{"compound": "non-crystalline 42.2HfO2–36.8SiO2–8.1La2O3–13TiO2 (mol%)", "method": "ML-r²SCAN", "remark": "a learned potential made the glass", "εs": 13.8}